Within ML-DD-RSH-CAM, Gd on Mg's site in Mg(NO3)2 [P21/c] (remark: further charges may be stable; 4f levels left out) is found to have a donor level (1+/0) above E_v of 5.96 eV.
I-4 trinickel phosphide (101) grown on Fm-3m sodium chloride (100) was studied in ML-r²SCAN+rVV10 (remark: this method failed a lab check), where its separation work equals 0.55 J/m^2.
BaTi₀.₇₅Hf₀.₂₅O₃/BaTi₀.₅Hf₀.₅O₃ on PrScO₃(001) was studied in an ML model of a dielectric-dependent hybrid+SOC (remark: this method failed a lab check), where its conduction band offset ΔE_c (positive if lower in the first layer) equals 0.65 eV.
MgMn₄S₅ [R-3m] was studied in ML-r²SCAN, where its high-frequency dielectric constant ε_∞ (r2SCAN) equals 7.01.
Within ML-r²SCAN, Ga3O4 [C2/m] is found to have an estimated electronic band gap of 2.77 eV.
Within ML-r²SCAN with HSE06 band edges, the diamond (001)–Zr₅Si₃ interface (remark: this method failed a lab check) is found to have a Φ_Bn of 3.98 eV.
Ba₂ZnTl₃ [Cm] was studied in ML-r²SCAN+rVV10, where its estimated electronic band gap equals 0.00 eV.
Within ML-rev-vdW-DF2, PrRhI [P-3m1] (remark: 4f levels left out) is found to have an estimated electronic band gap of 0.00 eV.